1. CrCo3Ni2 (C2/m): ML-r2SCAN meta-GGA density 8.7 g/cm³